{"compound": "PbCu4Li3O12", "space_group": "Cmmm", "system": "(011) surface", "method": "ML-r2SCAN", "*NH3 adsorption energy ΔE from r2SCAN [eV]": -1.31}
{"compound": "Si2Ge4N6O3", "space_group": "P3, no. 143", "method": "ML-HSE06", "estimated band-gap energy [eV]": 4.91}
{"compound": "CdAl4N4Se", "space_group": "R3m", "system": "Sn on Al's site, in the growth that favours it most", "method": "ML-r²SCAN with HSE06 band edges", "remark": "further charges may be stable", "midgap formation energy [eV]": 1.40}
{"compound": "CaZnGe2As4", "space_group": "I-4, no. 82", "method": "ML-r²SCAN+rVV10", "CBM effective mass [m_0]": 0.174}